ML-HSE06+D3 predicts that tetragonal Mg4CdSe5 (space group I4/m, #87) has a predicted electronic band gap of 1.74 eV.

ML-HSE06 with spin-orbit coupling gives trigonal Si2SbAs (space group P-3m1, #164) a predicted electronic band gap of 0.36 eV.

ML-HSE06 gives Ba2CaU3N8 (space group R3m) a predicted electronic band gap of 2.46 eV.

ML-HSE06 gives triclinic C13H15NO4Zn (space group P-1, #2) a predicted electronic band gap of 4.36 eV.

ML-HSE06 gives cubic AsSe (space group Fm-3m, #225) a predicted electronic band gap of 0.00 eV.

ML-HSE06 predicts that orthorhombic SrHf4N6 (space group Cmcm, #63) has a predicted electronic band gap of 1.46 eV.

ML-HSE06 gives rhombohedral K8AuI3Br4 (space group R-3m, #166) a predicted electronic band gap of 4.45 eV.

ML-HSE06 gives monoclinic C10H18Ni2N2O12 (space group C2, #5) a predicted electronic band gap of 5.46 eV.

ML-HSE06 gives orthorhombic RbNaF2 (space group Cmcm, #63) a predicted electronic band gap of 7.80 eV.

ML-HSE06 gives Ca2Cd2HgBi4Pb3 (space group P-1) a predicted electronic band gap of 0.00 eV.

ML-HSEsol predicts that Ir2SiSb2S (space group P21) has a predicted electronic band gap of 1.31 eV.

ML-HSE06 predicts that CsNa2BiBr6 (space group R3) has a predicted electronic band gap of 4.41 eV.